Estimates from a network trained on simulations for possibly hypothetical materials (not simulated directly):

Fe3Al12Mn9Zr2 [Cm, no. 8], (001) slab; ML-r²SCAN+rVV10; surface formation energy 2.0 J/m^2
a-Si0.56Al0.17B0.15Zr0.12O1.84; ML-r²SCAN with HSE06's shift (remark: a learned potential made the glass; this method failed a lab check); estimated Tauc optical gap 6.0 eV
TcTl3Sr3NaBr14 [R3m, no. 160]; ML-r²SCAN+rVV10; estimated band gap Eg 1.9 eV
P-6m2 MoC(11-20) on Fd-3m Ge(111); ML-r²SCAN+rVV10 with HSE06 band edges (remark: this method failed a lab check); n-type Schottky barrier height 0.6 eV
AlGa2Se2S2 [R-3m, no. 166], (10-14) slab; ML-r²SCAN+rVV10; E_vac − E_VBM 6.0 eV
C30H24Mo4N6B2O14 [P-1]; ML-HSE06; estimated band gap Eg 3.3 eV
largely disordered Zr3Ni deposited on a-Al2O3, with 2 O/nm² at the interface; ML-r²SCAN (remark: a learned potential made the glass; this method failed a lab check); gate electrode EWF 3.6 eV
a-Zn0.51Hf0.21Sn0.2Ga0.08O1.45; ML-r²SCAN+rVV10 (remark: a learned potential made the glass); E_form -2.2 eV per atom
a-Hf0.75Ga0.25O1.88; ML-r²SCAN with HSE06's shift (remark: a learned potential made the glass; this method failed a lab check); estimated Tauc optical gap 5.3 eV
a-Sb0.51Te0.27As0.11Si0.11; ML-r²SCAN+D3 (remark: a learned potential made the glass); estimated electronic gap not counting tail states 1.0 eV
amorphous Zr45Co44Hf11 oxide; ML-r²SCAN (remark: a learned potential made the glass); static dielectric constant ε0 20
Rh2Be2Zn [P4/mbm]; ML-r²SCAN; formation enthalpy -0.5 eV per atom
antifluorite Mg2Si, Si diffusing interstitially, path: the easiest; ML-r²SCAN on a learned potential's paths; migration barrier 1.2 eV
Sb2S3(100)/GeS(100) interface; ML-r²SCAN+rVV10 with HSE06 band edges; valence band lineup (Sb2S3 measured from GeS) -0.7 eV
film of Sn(100) on bixbyite-type Y2O3(110); ML-r²SCAN+rVV10 with HSE06 band edges; n-type Schottky barrier height 2.1 eV
Np2Ba3O4N3 [C2/c, no. 15], (100) slab; ML-r²SCAN; surface formation energy 0.6 J/m^2
MgSe2 [Pa-3, no. 205], (100) slab, from the bulk band edges; ML-r²SCAN+rVV10; E_vac − E_VBM 5.7 eV
Al2Sr3Sb4 [Pnnm, no. 58], Si at the Al position, in the growth that favours it most; ML-r²SCAN+rVV10 with HSE06 band edges (remark: further charges may be stable); defect formation enthalpy with the Fermi energy at midgap 0.8 eV
Ba3SiTe5 [Pnma, no. 62], vacancy-mediated Ba self-diffusion, ion charge: 2, path: the easiest; ML-r²SCAN+rVV10 on a learned potential's paths; migration barrier 0.9 eV
MnFeCoSi [P42/mmc], (112) surface; ML-r²SCAN; surface formation energy 2.2 J/m^2
iridium in titanium at 750 K; ML-r²SCAN; GB segregation free energy -0.5 eV
Al3MnSi4 [R3, no. 146], (02-21) slab; ML-r²SCAN; surface formation energy 1.1 J/m^2
CrTmO4 [P4_12_12, no. 92]; ML-r²SCAN+U; bulk elastic modulus 145 GPa
ZnCu2BTe3Cl [Pmn2_1, no. 31]; ML-HSE06; estimated band gap Eg 1.6 eV
amorphous hafnium aluminum silicon phosphorus oxynitride (Al/(Hf+Al+Si+P) = 0.37, Si/(Hf+Al+Si+P) = 0.11, P/(Hf+Al+Si+P) = 0.1, N/(N+O) = 0.19); ML-r²SCAN with HSE06's shift (remark: a learned potential made the glass; this method failed a lab check); estimated Tauc optical gap 4.6 eV
Ga9Pt2Y [I4_1/amd, no. 141]; ML-r²SCAN; bare plasma frequency ωpl 3.5 eV
amorphous Ge16Si19Se42S23; ML-r²SCAN+D3 (remark: a learned potential made the glass); estimated electronic gap not counting tail states 2.2 eV
Hf4Ni4As6Pt5 [C2]; ML-PBEsol; bulk elastic modulus 167 GPa
BaSi2Ni3Mo6Au2 [P1], (001) surface; ML-r²SCAN; workfunction 2.0 eV
PtY2Se4 [C2/c, no. 15]; ML-r²SCAN (remark: without LO-TO splitting); highest optical phonon frequency at Γ 232 cm^-1
Ba3CuW2O9 [P63/mmc], (11-20) surface; ML-r²SCAN; surface formation energy 0.7 J/m^2
Ga2InBa5 [I4/mcm, no. 140]; ML-r²SCAN; formation enthalpy -0.4 eV per atom